{"formula": "CaGeN2(101) [I-42d]/HfO2(110) [Pca2_1] heterojunction", "xc": "ML-r²SCAN+rVV10 with HSE06 band edges", "valence-band edge of CaGeN2 above that of HfO2 [eV]": 1.96}
{"formula": "InP/AlAs on Ge(110)", "xc": "ML-HSE06 + spin-orbit coupling", "remark": "this method failed a lab check", "valence-band edge of InP above that of AlAs [eV]": 0.31}